Compound	Theory	Remark	Static relative permittivity ε_r
amorphous Zr39La24Hf20Al17 oxide	ML-r2SCAN	a learned potential made the glass	21
amorphous Al70Si17B13 oxide	ML-r2SCAN	a learned potential made the glass	7.0